Machine-learning estimates, not calculations

formula & method & remark & result \\
\hline
P-6m2 LiPd(10-10) on P63/mmc PtSn(10-11) & ML-predicted r²SCAN+rVV10 & - & work of separation per unit area 2.66 J/m² \\
Ti4O5(101) [I4/m]/TiB2(0001) [P6/mmm] interface & ML-predicted r²SCAN+rVV10 & - & work of separation per unit area 4.97 J/m² \\
ZrGe2(021) [Cmcm]/Pt2B(0001) [P63/mmc] interface & ML-predicted r²SCAN+rVV10 & - & work of separation per unit area 3.09 J/m² \\
Pm-3m YAg(110) on C2/m Nb6C5(11-1) & ML-predicted r²SCAN+rVV10 & - & work of separation per unit area 3.43 J/m² \\
Y(0001)/ZnO(10−10) interface & ML-predicted r²SCAN+rVV10 & this method failed a lab check: a work of adhesion's change between two substrates & interface separation energy 2.42 J/m² \\
LiI(100) [Fm-3m]/Cu2ZnSiTe4(001) [I-42m] interface & ML-predicted r²SCAN+rVV10 & - & work of separation per unit area 0.45 J/m² \\
NdSe(100) [Fm-3m]/ZrSi2(001) [Cmcm] interface & ML-predicted r²SCAN+rVV10 & - & work of separation per unit area 1.54 J/m² \\
Pbcn FeAl3Si2(001) on I4/mmm Cs2HgO2(001) & ML-predicted r²SCAN+rVV10 & this method failed a lab check: work of separation & work of separation per unit area 1.8 J/m² \\